Surrogate-model predictions

wurtzite GaN, defect pair of a Ta substitutional on Ga and a Be interstitial (Ta_Ga–Beᵢ)
functional: estimated HSE06
binding energy (positive if they attract) (Ta_Ga(0) + Be_i(+2) + 2 e⁻ → Ta_Ga–Be_i(0)): 0.79 eV